ML-r²SCAN+rVV10 predicts that LaV3 (110) (No. 225) has a work function of 3.23 eV.

ML-DFT (r2SCAN) gives YV3Zn3As6O27 (No. 146) a hole mass of 8.8 m_e.

ML-DFT (r2SCAN) gives the (12-31) surface of Pr7Sc7In14PtAu (P-6) a surface energy of 1.08 J/m².

ML-DFT (r2SCAN) predicts that LiSc(CO3)2 (No. 148) has a static dielectric constant of 10.3.